Estimates for ideal, clean interfaces

ML-estimated r2SCAN+rVV10 gives fcc gold(111) covered by C15 HfMo<sub>2</sub>(100) an ideal work of separation of 3.9 J m-2.

ML-estimated r2SCAN+rVV10 predicts that tetragonal lanthanum oxytelluride (103) covered by cubic cesium auride (110) has an ideal work of separation of 0.6 J m-2.

ML-estimated r2SCAN+rVV10 gives I4/mmm Th2N2Te(102) on P21/c ZnAs2(100) an ideal work of separation of 0.6 J m-2.

ML-estimated r2SCAN+rVV10 predicts that Fd-3m LaMg2(110) on Pm-3n Nb3Ge(110) has an ideal work of separation of 2.7 J m-2.

ML-estimated r2SCAN+rVV10 predicts that α-Pa(110) covered by hexagonal LaCu<sub>2</sub>(0001) has an ideal work of separation of 3.3 J m-2.

ML-estimated r2SCAN+rVV10 gives cubic barium zirconate (100) covered by cubic ScNiBi(100) an ideal work of separation of 1.6 J m-2.

ML-estimated r2SCAN+rVV10 gives tantalum nitride (10-10) (P-6m2) covered by rhombohedral LiPb(11-20) an ideal work of separation of 1.2 J m-2.

ML-estimated r2SCAN+rVV10 gives hexagonal niobium nitride (10-10) covered by Cu3Au-type PaIr<sub>3</sub>(111) an ideal work of separation of 2.8 J m-2.

ML-estimated r2SCAN+rVV10 gives bcc sodium(110) covered by cubic TbHg(100) an ideal work of separation of 0.9 J m-2.

ML-estimated r2SCAN+rVV10 predicts that α-CdP<sub>2</sub>(100) covered by body-centered tetragonal indium(110) (remark: this method failed a lab check: work of separation) has an ideal work of separation of 0.8 J m-2.

ML-estimated r2SCAN+rVV10 gives aluminum(111) deposited on lanthanum phosphate (010) (remark: this method failed a lab check: a work of adhesion's change between two substrates) an ideal work of separation of 0.6 J m-2.

ML-estimated r2SCAN+rVV10 predicts that fcc gold(110) covered by rutile iridium oxide (100) has an ideal work of separation of 1.4 J m-2.

ML-estimated r2SCAN+rVV10 predicts that Pm-3m ZrIr3(100) on I4/mmm K2UO4(001) (remark: this method failed a lab check: work of separation) has an ideal work of separation of 0.9 J m-2.

ML-estimated r2SCAN+rVV10 predicts that tetragonal manganese(II) fluoride (100) covered by hexagonal titanium diboride (10-11) (remark: this method failed a lab check: work of separation) has an ideal work of separation of 1.3 J m-2.

ML-estimated r2SCAN+rVV10 predicts that tetragonal zirconia(101) covered by hexagonal gallium nitride (0001)A has an ideal work of separation of 1.8 J m-2.

ML-estimated r2SCAN+rVV10 gives tetragonal Th<sub>2</sub>N<sub>2</sub>Te(101) covered by anti-ThCr2Si2-type Gd<sub>2</sub>BiO<sub>2</sub>(103) (remark: this method failed a lab check: work of separation) an ideal work of separation of 1 J m-2.

ML-estimated r2SCAN+rVV10 gives nickel(111) deposited on Si-terminated trivanadium silicide (111) (remark: this method has passed no lab check, and failed one on pairs that react) an ideal work of separation of 4.4 J m-2.

ML-estimated r2SCAN+rVV10 gives tetragonal Cu<sub>2</sub>ZnSiTe<sub>4</sub>(110) covered by cubic TiPtGe(110) an ideal work of separation of 1.7 J m-2.

ML-estimated r2SCAN+rVV10 predicts that Pca21 ZrO2(100) on C2/m ZnV2O6(001) has an ideal work of separation of 1.4 J m-2.

ML-estimated r2SCAN+rVV10 predicts that hexagonal technetium(10-10) covered by CsCl-type TmTl(111) has an ideal work of separation of 3.3 J m-2.

ML-estimated r2SCAN+rVV10 gives Pm-3m TbHg(110) on P2/c LuTaO4(010) (remark: this method failed a lab check: work of separation) an ideal work of separation of 1.2 J m-2.

ML-estimated r2SCAN+rVV10 gives tetragonal HgCdTe<sub>2</sub>(001) [zincblende (100)] covered by cubic silver oxide (100) an ideal work of separation of 1.1 J m-2.

ML-estimated r2SCAN+rVV10 gives tetragonal MnGa(001) covered by rhombohedral Pd<sub>20</sub>Te<sub>7</sub>(11-20) an ideal work of separation of 3.4 J m-2.

ML-estimated r2SCAN+rVV10 predicts that orthorhombic strontium pyroniobate (010) covered by cubic iron(II,III) oxide (100) (remark: this method failed a lab check: work of separation) has an ideal work of separation of 1.1 J m-2.